# ML estimates for possibly hypothetical materials (not simulated directly)

| compound | space group | theory | hole effective mass mh* [m_0] |
|---|---|---|---|
| monoclinic NaHIBr | #14 | ML-r²SCAN+rVV10 | 2.15 |
| ZnSiAs2 | I-42d | ML-r²SCAN+rVV10 | 0.35 |
| NbTl2SbO8 | P1 | ML-r²SCAN+U | 3.3 |
| monoclinic ZnV3(PO4)4 | #6 | ML-r²SCAN+U | 5.3 |